These calculated values have been blurred a little, so none is exact.

Applied to largely disordered TiZn on a-HfO2, with 4.5 O/nm² at the interface (remark: a learned potential made the glass), approximate r²SCAN gives the ideal work of separation with unrelaxed surfaces as about 3.53 J/m^2.
For monolayer PdSe2 in contact with In(001) (remark: the sheet didn't stay whole), approximate r2SCAN+rVV10 gives the work of separation without relaxation as about 1.09 J/m^2.
For LaTc on a-Al2O3 (remark: a learned potential made the glass), the approximate r²SCAN ideal work of separation with unrelaxed surfaces is about 1.7 J/m^2.
System: Ga3Ir on amorphous ZrO2 (remark: a learned potential made the glass); functional: approximate r²SCAN; ideal work of separation with unrelaxed surfaces: 0.92 J/m^2.
Question: For AlSb on amorphous SiO2 (remark: a learned potential made the glass), what is the ideal work of separation with unrelaxed surfaces in approximate r²SCAN? Answer: 0.26 J/m^2.
